Estimates for ideal, clean interfaces

Within ML-r2SCAN+rVV10, a film of Mg (0001) on Ni2Si (101) (remark: this method has passed no lab check, and failed one on pairs that react) is found to have a work of separation of 2.52 J/m². Within ML-r2SCAN+rVV10, the Cr (100)/hexagonal Si3N4 (10-10) interface (remark: this method failed a lab check: work of separation) is found to have a work of separation of 3.15 J/m².